R-3m SrCN2(11-20)/R3m BaTiO3(11-20); ML-r2SCAN+rVV10 (remark: this method failed a lab check); work of separation (WoS): 1.19 J m⁻²
P-3m1 PtTe2(0001)/Pmmn Ag3Sn(100); ML-r2SCAN+rVV10 (remark: this method failed a lab check); work of separation (WoS): 0.77 J m⁻²
Fm-3m CoSi2(110)/P6_3/mmc MnSb(10-10); ML-r2SCAN+rVV10 (remark: this method failed a lab check); work of separation (WoS): 1.76 J m⁻²
F-43m NbFeSb(110) on P42/nmc HfO2(100); ML-r2SCAN+rVV10 (remark: this method failed a lab check); work of separation (WoS): 1.78 J m⁻²
Fm-3m YSe(100)/P-3m1 CaMg2As2(0001); ML-r2SCAN+rVV10 (remark: this method failed a lab check); work of separation (WoS): 0.75 J m⁻²
Fm-3m Ir(110)/I-42d CuInS2(110); ML-r2SCAN+rVV10 (remark: this method failed a lab check); work of separation (WoS): 2.80 J m⁻²
P6_3mc PbI2(0001)/C2/c ZnSiO3(110); ML-r2SCAN+rVV10 (remark: this method failed a lab check); work of separation (WoS): 0.25 J m⁻²
Pm-3m TiTc(100) on R-3m KNdTe2(10-14); ML-r2SCAN+rVV10 (remark: this method failed a lab check); work of separation (WoS): 1.83 J m⁻²